formula	method	interface energy [J/m²]
diamond(110)–La3In interface	ML-r2SCAN	3.26
ZrW2 on ZnSe(110)	ML-r2SCAN	0.54
Si(111)–Er5Si3 interface, with interfacial Te	ML-r2SCAN	0.23
ZnO(10-10)–Hf2Pd interface	ML-r2SCAN	-3.56
GaAs(110)–ScPd2Ga interface	ML-r2SCAN	0.56
4H-SiC(000-1)–TiPdGe interface	ML-r2SCAN	1.22
Ga2AsP(001)–LaH2 interface	ML-r2SCAN	-0.84
AlP(001)–ScGa2 interface	ML-r2SCAN	0.50
N-terminated diamond(100)–Nb2Se interface	ML-r2SCAN	2.51
In2AsP(001)–Mg3La interface	ML-r2SCAN	-1.30
O-terminated diamond(111)–ScPd2Ga interface	ML-r2SCAN	-5.28
BP(110)–TiSb2 interface	ML-r2SCAN	1.62
AlGaN2(000-1)–HfRh3 interface	ML-r2SCAN	1.57
BeTe(110)–Sn interface	ML-r2SCAN	0.49
diamond(110)–CoGa interface	ML-r2SCAN	3.78
AlN(000-1)–CoGa3 interface	ML-r2SCAN	1.78
Mo3Ge on InP(110)	ML-r2SCAN	1.24
MoB on AlN(0001)	ML-r2SCAN	3.04
SiGe(110)–YSe interface	ML-r2SCAN	0.40
InP(100)–VCoSi interface	ML-r2SCAN	1.29
AlN(0001)–Ag interface	ML-r2SCAN	2.18
InAs(110)–YIr interface	ML-r2SCAN	-0.33
ScCu on GaSb(001)	ML-r2SCAN	-0.49
CdTe(110)–NbSn2 interface	ML-r2SCAN	0.83
TaNi2 on InGaAs2(001)	ML-r2SCAN	0.97
YZn on AlGaAs2(110)	ML-r2SCAN	-1.08
O-terminated diamond(100)–Mo3Ge interface	ML-r2SCAN	-1.48
Ti3Pt on GaSb(001)	ML-r2SCAN	0.45
CdZnTe2(001)–VNi2Ga interface	ML-r2SCAN	0.85
diamond(110)–Mo3Si interface	ML-r2SCAN	4.15
3C-SiC(110)–Hf3Rh5 interface	ML-r2SCAN	1.84
ZnSe(110)–MgIn interface	ML-r2SCAN	-0.43